crystal	space group	case	theory	migration energy [eV]
Gd2Pb2O7	P-1	O migration by the vacancy mechanism, charge: -2, path: the easiest	ML-HSE06 on a learned potential's paths	0.62
Y16Ni17N34	F-43m	Y migration by the vacancy mechanism, path: the easiest	ML-r2SCAN on a learned potential's paths	2.45
monoclinic SnAg2Sb	No. 12	migration of the tin vacancy, path: the easiest	ML-r2SCAN on a learned potential's paths	0.66
tetragonal Pd6GaZn2Y3	No. 139	Pd_i migration, path: the easiest	ML-r2SCAN on a learned potential's paths	0.37
tetragonal MoTh2O5	No. 87	migration of the oxygen vacancy, ion charge: -2, path: the easiest	ML-r2SCAN on a learned potential's paths	1.05
cubic Fe (elemental iron)	No. 223	migration of the iron vacancy, path: the easiest	ML-r2SCAN on a learned potential's paths	0.51
tetragonal Ni4ScLa5	No. 123	La_i migration, path: the easiest	ML-r2SCAN on a learned potential's paths	0.23
triclinic Co2V2S3O15	No. 2	migration of the oxygen vacancy, ion charge: 2, path: the easiest	ML-HSE06 on a learned potential's paths	0.77
Ag2CaSiSe4	Ima2	Ag migration by the interstitial mechanism, charge: 1, path: the easiest	ML-r2SCAN+rVV10 on a learned potential's paths	0.04
Ce7Sc7GeSe21S	Cmcm	Sc migration by the vacancy mechanism, charge: 2, path: the easiest	ML-HSE06 on a learned potential's paths	1.51
MnGaAg	Pnnm	Ag migration by the vacancy mechanism, path: the easiest	ML-r2SCAN on a learned potential's paths	0.45
tetragonal PdOsGe	No. 129	Ge_i migration, path: the easiest	ML-r2SCAN on a learned potential's paths	0.79
cubic CoCr2Al2Si	No. 227	Al_i migration, path: the easiest	ML-r2SCAN on a learned potential's paths	0.78
trigonal MgSb2O6 (magnesium antimonate)	No. 162	migration of the magnesium vacancy, ion charge: 3, path: the easiest	ML-r2SCAN+U on a learned potential's paths	2.71
orthorhombic CdMn2O10P2	No. 43	migration of the cadmium vacancy, ion charge: 2, path: the easiest	ML-HSE06 on a learned potential's paths	2.60
orthorhombic SnSrOSe2	No. 19	migration of the strontium vacancy, ion charge: 2, path: the easiest	ML-HSE06 on a learned potential's paths	0.95
rhombohedral Sr7Sb2O12	No. 155	migration of the oxygen vacancy, ion charge: 2, path: the easiest	ML-HSE06 on a learned potential's paths	0.67
monoclinic SmLaSiO5	No. 15	La_i migration, ion charge: 2, path: the easiest	ML-HSE06 on a learned potential's paths	1.05
triclinic W2Mn2LaSr3O12	No. 1	migration of the strontium vacancy, ion charge: 2, path: the easiest	ML-r2SCAN+U on a learned potential's paths	2.52
rhombohedral Mn2Sr3O8	No. 166	migration of the strontium vacancy, ion charge: 3, path: the easiest	ML-r2SCAN on a learned potential's paths	1.14
tetragonal Al3Fe4B2	No. 123	migration of the boron vacancy, path: the easiest	ML-r2SCAN on a learned potential's paths	1.62
hexagonal SnGePd2	No. 194	migration of the palladium vacancy, path: the easiest	ML-r2SCAN on a learned potential's paths	1.17
monoclinic Al4Sr3Ba3As8	No. 15	migration of the barium vacancy, ion charge: 2, path: the easiest	ML-HSE06 on a learned potential's paths	0.97
LiVO3	R3c	Li migration by the vacancy mechanism, charge: 1, path: the easiest	ML-r2SCAN on a learned potential's paths	0.97
rhombohedral RhZr2Ge3	No. 146	Ge_i migration, path: the easiest	ML-r2SCAN on a learned potential's paths	0.43
cubic Lu2O3 (lutetium(III) oxide)	No. 206	migration of the lutetium vacancy, ion charge: 3, path: the easiest	ML-HSE06 on a learned potential's paths	2.46
tetragonal AgZr2	No. 139	migration of the zirconium vacancy, path: the easiest	ML-r2SCAN on a learned potential's paths	0.64
tetragonal Ga2BaGe2	No. 139	migration of the barium vacancy, path: the easiest	ML-r2SCAN on a learned potential's paths	1.73
tetragonal Mn2RaAs2	No. 139	Mn_i migration, ion charge: 3, path: the easiest	ML-r2SCAN+rVV10 on a learned potential's paths	0.83
rhombohedral MgZrO3 (magnesium zirconium trioxide)	No. 161	migration of the magnesium vacancy, ion charge: 2, path: the easiest	ML-HSE06 on a learned potential's paths	2.59
orthorhombic ScAgGeS3	No. 62	S_i migration, path: the easiest	ML-HSE06 on a learned potential's paths	0.62
hexagonal PbPd3	No. 194	Pd_i migration, path: the easiest	ML-r2SCAN on a learned potential's paths	0.46